# Surrogate-model predictions for real and hypothetical materials

Ba2HfGeO6 (P1) by ML-r2SCAN -> single-crystal elastic constant C33 253 GPa